Estimates from a network trained on simulations for possibly hypothetical materials:

With ML-r²SCAN, we obtain for the tetragonal Au5Al4Si(1 1 0) surface (space group P4/mmm) a surface energy per unit area of 0.75 J/m^2.